Surrogate-model predictions

At the ML-predicted r2SCAN+rVV10 level, monoclinic HfTe$_3$(001)/orthorhombic FeAl$_3$Si$_2$(001) shows an ideal work of separation of 1.04 J m-2.
According to ML-predicted r2SCAN+rVV10, La(111) on MgSiN2(100) (β-NaFeO2 structure) (remark: this method failed its lab check) has an ideal work of separation of 2.25 J m-2.
At the ML-predicted r2SCAN+rVV10 level, trigonal HfTe$_2$(0001)/hexagonal close-packed Lu(10-10) shows an ideal work of separation of 1.71 J m-2.
According to ML-predicted r2SCAN+rVV10, hcp Er(10-10)/cubic SrHg(100) has an ideal work of separation of 1.9 J m-2.
At the ML-predicted r2SCAN+rVV10 level, orthorhombic CoGe$_2$(201)/antifluorite Na$_2$O(110) (remark: this method failed a lab check: work of separation) shows an ideal work of separation of 1.37 J m-2.
According to ML-predicted r2SCAN+rVV10, hexagonal V$_2$AlC(0001)/body-centered cubic Na(111) has an ideal work of separation of 1.48 J m-2.
At the ML-predicted r2SCAN+rVV10 level, body-centered cubic Nb(110)/cubic Ba$_2$MgWO$_6$(110) (remark: this method failed a lab check: work of separation) shows an ideal work of separation of 1.89 J m-2.
At the ML-predicted r2SCAN+rVV10 level, cubic BaSnO$_3$(110)/tetragonal ZnGa$_2$Te$_4$(100) shows an ideal work of separation of 0.34 J m-2.
According to ML-predicted r2SCAN+rVV10, D019 Ti$_3$Al(0001)/B2 SmRh(111) has an ideal work of separation of 3.62 J m-2.
At the ML-predicted r2SCAN+rVV10 level, rhombohedral B$_6$As(10-11)/orthorhombic Ca$_3$VN$_3$(010) shows an ideal work of separation of 1.1 J m-2.
According to ML-predicted r2SCAN+rVV10, cubic Rb$_2$Se(111)/orthorhombic perovskite YScO$_3$(110) has an ideal work of separation of 0.82 J m-2.
According to ML-predicted r2SCAN+rVV10, MgCu2-type HfMo$_2$(100)/layered perovskite Ca$_3$Ti$_2$O$_7$(100) (remark: this method failed a lab check: work of separation) has an ideal work of separation of 2.28 J m-2.
At the ML-predicted r2SCAN+rVV10 level, orthorhombic Ag$_2$SeO$_4$(001)/trigonal Mg$_3$Nb$_6$O$_{11}$(0001) shows an ideal work of separation of 1.56 J m-2.
At the ML-predicted r2SCAN+rVV10 level, face-centered cubic Au(111)/tetragonal TiAl(001) shows an ideal work of separation of 4.03 J m-2.
According to ML-predicted r2SCAN+rVV10, cubic Ag$_2$O(110)/monoclinic ZrSe$_3$(001) has an ideal work of separation of 0.77 J m-2.
At the ML-predicted r2SCAN+rVV10 level, bcc Cr(100)/tetragonal CuBSe$_2$(110) (remark: this method failed a lab check: work of separation) shows an ideal work of separation of 2.54 J m-2.
According to ML-predicted r2SCAN+rVV10, Pm-3m FeCo(110) on Pca21 CoAsS(010) (remark: this method failed a lab check: work of separation) has an ideal work of separation of 2.45 J m-2.
At the ML-predicted r2SCAN+rVV10 level, hexagonal TiB$_2$(10-11)/rhombohedral CaMgC$_2$O$_6$(21-34) (remark: this method failed a lab check: work of separation) shows an ideal work of separation of 0.76 J m-2.
According to ML-predicted r2SCAN+rVV10, Fe(110) in contact with ReB$_2$(10−10) (rhenium diboride structure) (remark: this method has passed no lab check, and failed one on pairs that react) has an ideal work of separation of 5.05 J m-2.
At the ML-predicted r2SCAN+rVV10 level, cubic CoSi(111)/cubic HfRu(100) shows an ideal work of separation of 5 J m-2.
According to ML-predicted r2SCAN+rVV10, hexagonal AuSn(10-11)/hexagonal PdTe(10-10) has an ideal work of separation of 1.02 J m-2.
According to ML-predicted r2SCAN+rVV10, rhombohedral Zr$_3$O(0001)/trigonal Ti$_2$O(0001) has an ideal work of separation of 4.22 J m-2.
At the ML-predicted r2SCAN+rVV10 level, Ag(001) in contact with Y$_2$Si$_2$O$_7$(110) (thortveitite structure) (remark: this method failed a lab check: a work of adhesion's change between two substrates) shows an ideal work of separation of 0.74 J m-2.
At the ML-predicted r2SCAN+rVV10 level, cubic V$_3$Ge(100)/orthorhombic Si$_2$CN$_4$(100) (remark: this method failed a lab check: work of separation) shows an ideal work of separation of 2.24 J m-2.
At the ML-predicted r2SCAN+rVV10 level, high-temperature BaSiO$_3$(001)/rhombohedral KPrTe$_2$(0001) shows an ideal work of separation of 0.37 J m-2.
According to ML-predicted r2SCAN+rVV10, β-TeO$_3$(01-12)/corundum-type Cr$_2$O$_3$(01-12) has an ideal work of separation of 2.12 J m-2.
According to ML-predicted r2SCAN+rVV10, Fm-3m CaSe(100) on Pm-3m ScF3(100) has an ideal work of separation of 0.43 J m-2.
At the ML-predicted r2SCAN+rVV10 level, CsCl-type VTc(110)/tetragonal TiGa$_3$(112) shows an ideal work of separation of 4.32 J m-2.
According to ML-predicted r2SCAN+rVV10, cubic MgAg(111)/marcasite-type NiSb$_2$(110) has an ideal work of separation of 2.03 J m-2.
At the ML-predicted r2SCAN+rVV10 level, Im-3m Ta(110) on Cmcm AgCuS(100) (remark: this method failed a lab check: work of separation) shows an ideal work of separation of 3.11 J m-2.
According to ML-predicted r2SCAN+rVV10, α-V$_3$S(100)/cubic BaS(100) (remark: this method failed a lab check: work of separation) has an ideal work of separation of 1.45 J m-2.
According to ML-predicted r2SCAN+rVV10, P-3m1 Sc2C(0001) on Cmcm YGe(010) has an ideal work of separation of 2.64 J m-2.